Within ML-r²SCAN+rVV10, Cs2NaGaAs2 (Ibam) is found to have a conduction-band effective mass of 0.36 m_0.
Within ML-r2SCAN meta-GGA, BaTa2V2O11 (R-3m) is found to have a conduction-band effective mass of 1.04 m_0.
Within ML-r²SCAN+U, Sr$_2$NiB$_2$O$_6$ (R$\bar{3}$m) is found to have a conduction-band effective mass of 7.7 m_0.
ZnDyNaSO$_2$ (Pnn2) was studied in ML-r²SCAN+rVV10, where its conduction-band effective mass equals 0.37 m_0.